Estimates, from a fitted model

Columns: ML-estimated bulk modulus [gigapascals]; ML-estimated thermal conductivity κ [W m⁻¹ K⁻¹]; ML-estimated melting temperature [K]
RuSn3 | 102 6.8 1303
F2 (P6_3/mmc, hexagonal) | 3.87 2.5 76.5
Zn2In | 63 90 575
Ni0.95Cu0.05Si | 163 49 1235
YNi2C2 | 168 23 1836
Co3Ge | 192 25 1351
SiRe2O6 | 249 11 1713
Ta0.75Zr0.25C0.994 | 308 41 3909
LiLa2ZnH9 | 50 2.2 949
LiPPd2O4 (P4/nmm, tetragonal) | 87 5.3 1243
P63/mmc LaReGeOs | 154 5.4 1959
Hg5Se6In (C2/c, monoclinic) | 46.0 0.53 948
P21/c SbO | 35.7 3.4 1052
CsF3Zn | 43.3 2.0 991
Ni2Mo3C0.8N0.2 | 323 12 1819
K7Ba12Sb12 | 23.5 1.0 1358
TbO2B2Pd | 160 11 1841
Ta0.94H0.06 | 205 30 2629
Na2Eu3Fe8Ni2As10 | 57 3.4 1294
C2/m In4Te2SeN2 | 52 2.2 1137
MnTaSc | 130 7.9 1737
Nb2In0.9Sn0.1C | 170 21 2077
Si3Ni | 129 29 1127
Tb3TeI | 45.3 2.6 1771
CoPdS3 | 75 8 1111
Mn5NbO15P3 | 105 2.4 1491
P2CuSe4 | 21.0 1.8 645
Al3.89C2.79N0.21 | 174 13 2121
MoSb (Fm-3m, cubic) | 133 31 1740
KMnO2 | 89 3.5 1555
V3N5 (Imm2, orthorhombic) | 189 16 1659
Co2Pd | 189 90 1593